According to ML-r2SCAN+rVV10, HfO₂-Al₂O₃-SiO₂-MgO glass (18.1 mol% SiO₂, 13 mol% Al₂O₃ and 6.8 mol% MgO, balance HfO₂) (remark: a learned potential made the glass) has an E of 135 GPa.